Output of a DFT surrogate for materials that may not exist

Task: estimate the ML-DFT (r2SCAN) result for Nb$_{9}$Ti$_{4}$Ge in I4/mcm.
Answer: width of hyperbolic range 0.00 eV

Task: estimate the ML-DFT (r2SCAN) result for MgZrAu$_{3}$ in P2$_{1}$/m.
Answer: width of hyperbolic range 0.00 eV

Task: estimate the ML-DFT (r2SCAN) result for SrLi$_{2}$Ga$_{2}$ in C2/m.
Answer: width of hyperbolic range 0.00 eV

Q: What does ML-DFT (r2SCAN) give for La$_{2}$MgIr$_{3}$Sn$_{4}$ in Pmc2$_{1}$?
A: The width of hyperbolic range is 0.00 eV.

Q: What does ML-DFT (r2SCAN) give for Sc$_{6}$Bi$_{3}$As$_{2}$Se in C2/m?
A: The width of hyperbolic range is 0.00 eV.

Task: estimate the ML-DFT (r2SCAN) result for ScAlIn2Ge3 in C2/m.
Answer: width of hyperbolic range 0.00 eV

Task: estimate the ML-r2SCAN+rVV10 result for Zr$_{2}$AsSe$_{2}$ in R$\bar{3}$m.
Answer: width of hyperbolic range 0.36 eV

Q: What does ML-DFT (r2SCAN) give for Pt$_{2}$AlTe$_{6}$ in P$\bar{3}$1m?
A: The width of hyperbolic range is 0.00 eV.

Task: estimate the ML-DFT (r2SCAN) result for Zr$_{12}$Sn$_{3}$Bi in P4/mmm.
Answer: width of hyperbolic range 0.00 eV

Task: estimate the ML-DFT (r2SCAN) result for Sc$_{2}$Pt$_{2}$SnSi$_{3}$ in Cm.
Answer: width of hyperbolic range 0.00 eV

Task: estimate the ML-DFT (r2SCAN) result for U$_{2}$OsAl$_{3}$ in P6$_{3}$/mmc.
Answer: width of hyperbolic range 0.00 eV

Q: What does ML-DFT (r2SCAN) give for CdRhSb$_{2}$ in P4/nmm?
A: The width of hyperbolic range is 0.00 eV.